All results below come from a machine-learned surrogate that estimates what the named method would give; none is a calculation or measurement. Some random noise has been added.

The relaxed interfacial work of separation obtained with ML-r2SCAN for a layer of Ir(001) on a substrate of rutile-type IrO2(101) with N at a coverage of 0.80 ML sandwiched between them (remark: not checked against measurements) is 0.68 J/m2.
With the ML-r2SCAN+rVV10 functional, the work of separation for Pd(111) bonded to wurtzite-type ZnO(11-20) with 4.6e14 S atoms per square centimetre in between (remark: this method failed a lab check: a work of adhesion's change between two substrates) works out to 0.6 J/m².
Note that the ML-r2SCAN+rVV10 relaxed work of separation (impurity left on the energetically preferred surface) for W(110) in contact with V-ended A15-type V3Si(001) across an interface containing 8.0 atoms/nm² of Cl (remark: this method has passed no lab check, and failed one on pairs that react) is 0.88 J/m2.
For Cd(0001) on HfO2(001) (tetragonal zirconia structure) with 7.9 O atoms per square nanometre between them (remark: not checked against measurements), ML-r2SCAN gives the work of separation (relaxed, with the impurity staying on whichever surface gives the lower energy) as 0.4 J/m2.
As for Nb(110) in contact with Ta2B(101) (CuAl2 structure) across an interface containing N at 1/2 monolayer coverage (remark: not checked against measurements), the relaxed work of separation (impurity left on the energetically preferred surface) with ML-r2SCAN comes out at 3.7 J/m².
Within ML-r2SCAN, the relaxed interfacial work of separation for an overlayer of Mo(110) on Co-ended FeSi-type CoSi(111) with 9.0e14 B atoms per square centimetre at the buried interface (remark: not checked against measurements) comes to about 4.01 J/m².
